Estimated by a model fitted to DFT

Calculations on D022 NbGa₃(112) deposited on orthorhombic Rh₂O₃(100) with ML-predicted r2SCAN+rVV10 (remark: this method failed a lab check: work of separation) yield an interface separation energy of 3.1 J/m².

Calculations on tetragonal Nb₅Se₄(110) deposited on antiperovskite Ti₃AlN(110) with ML-predicted r2SCAN+rVV10 yield an interface separation energy of 2.6 J/m².